Machine-learning estimates, not calculations

ML-predicted DFT-HSE06 gives Mn_Ga-Y_Ga in gallium mononitride (remark: shallow levels aren't counted) an acceptor ionization energy (0/-1) of 1.76 eV.
estimated DFT-HSE06 predicts that B on Si's site next to interstitial Si in zinc-blende SiGe in F-43m (an ordered alloy) (remark: shallow levels aren't counted) has a (+1/-1) thermodynamic transition level above the valence band edge of 0.85 eV.
ML-predicted DFT-HSE06 predicts that Fe on Al's site next to Li on Al's site in alpha-Al2O3 in R-3c (remark: shallow levels aren't counted) has a (-2/-3) thermodynamic transition level above the valence band edge of 5.35 eV.
estimated DFT-HSE06 gives B_Si-Mn_i in sinoite (disilicon dinitride oxide) (remark: shallow levels aren't counted) an acceptor ionization energy (0/-1) of 5 eV.
ML-DFT-HSE06 predicts that Na_Ti-C_i in rutile (titanium(IV) oxide) (remark: shallow levels aren't counted) has a (-2/-3) thermodynamic transition level above the valence band edge of 2.88 eV.
estimated DFT-HSE06 gives C on O's site next to Ge on Hf's site in HfSiO4 in I41/amd (remark: shallow levels aren't counted) a (+4/+2) thermodynamic transition level above the valence band edge of 2.3 eV.
surrogate DFT-HSE06 predicts that C_O-F_i in hexagonal lanthanum(III) oxide in P-3m1 (remark: shallow levels aren't counted) has a (+1/-1) thermodynamic transition level above the valence band edge of 3.23 eV.
estimated DFT-HSE06 predicts that Mg_B-Sr_B in h-boron nitride in P63/mmc (remark: shallow levels aren't counted) has a (+1/0) thermodynamic transition level above the valence band edge of 1.38 eV.
ML-predicted DFT-HSE06 predicts that Si_Zr-Zr_O in baddeleyite (zirconium oxide) (remark: shallow levels aren't counted) has an acceptor ionization energy (0/-1) of 4.69 eV.
ML-estimated DFT-HSE06 gives Be_Hf-W_Hf in ferroelectric orthorhombic hafnium dioxide (remark: shallow levels aren't counted) a (-2/-3) thermodynamic transition level above the valence band edge of 5.1 eV.
ML-DFT-HSE06 predicts that K_Al-Si_Al in aluminium nitride (remark: shallow levels aren't counted) has a (+2/+1) thermodynamic transition level above the valence band edge of 0.28 eV.
ML-DFT-HSE06 gives Al_Hf-Co_i in hafnium zirconate in Pc (ordered mixed crystal) (remark: shallow levels aren't counted) a (+2/+1) thermodynamic transition level above the valence band edge of 1.81 eV.
surrogate DFT-HSE06 gives Be_i-O_i in β-trisilicon tetranitride (remark: shallow levels aren't counted) a (0/-2) thermodynamic transition level above the valence band edge of 4.86 eV.
estimated DFT-HSE06 gives S on C's site next to interstitial vanadium (V, which isn't a vacancy) in 4H-SiC in P63mc (remark: shallow levels aren't counted) a (+1/0) thermodynamic transition level above the valence band edge of 2.79 eV.
estimated DFT-HSE06 gives Sc on Ce's site next to interstitial F in ceria (CeO2) in Fm-3m (remark: shallow levels aren't counted) a (0/-2) thermodynamic transition level above the valence band edge of 1.31 eV.
estimated DFT-HSE06 predicts that O_Ge-Sn_Ge in germanium (remark: shallow levels aren't counted) has a (-1/-2) thermodynamic transition level above the valence band edge of 0.72 eV.
surrogate DFT-HSE06 gives B_Ti-Sn_Ti in tetragonal strontium titanium oxide in I4/mcm (remark: shallow levels aren't counted) an acceptor ionization energy (0/-1) of 0.62 eV.
ML-DFT-HSE06 predicts that Br_S-Cl_S in 2H-molybdenum(IV) sulfide (remark: shallow levels aren't counted) has a (+2/+1) thermodynamic transition level above the valence band edge of 0.58 eV.
estimated DFT-HSE06 gives In on W's site next to Zn on W's site in 2H-WS2 in P63/mmc (remark: shallow levels aren't counted) a (-2/-3) thermodynamic transition level above the valence band edge of 1.13 eV.
estimated DFT-HSE06 predicts that substitutional Mn on the Zn site complexed with substitutional B on the Zn site in cubic SZn (remark: shallow levels aren't counted) has a (+1/0) thermodynamic transition level above the valence band edge of 2.14 eV.
ML-predicted DFT-HSE06 predicts that Na on Si's site next to interstitial N in alpha-quartz SiO2 in P3221 (remark: shallow levels aren't counted) has a (-3/-4) thermodynamic transition level above the valence band edge of 6.39 eV.
ML-DFT-HSE06 predicts that Ca_In-Si_In in cubic indium sesquioxide (remark: shallow levels aren't counted) has a (+2/+1) thermodynamic transition level above the valence band edge of 0.36 eV.
ML-DFT-HSE06 gives Ga_O-Sb_Sn in α-tin(II) oxide in P4/nmm (remark: shallow levels aren't counted) a (+2/0) thermodynamic transition level above the valence band edge of 0.25 eV.
surrogate DFT-HSE06 gives Ca_Ga-I_O in indium gallium zinc oxide in P2/m (ordered mixed crystal) (remark: shallow levels aren't counted) a (+4/+2) thermodynamic transition level above the valence band edge of 0.36 eV.